Surrogate-model predictions

monoclinic HfO2 (P21/c), interstitial Mn next to interstitial N by ML-predicted HSE06 (remark: shallow levels aren't counted) -> (0/-) CTL above the VBM 3.5 eV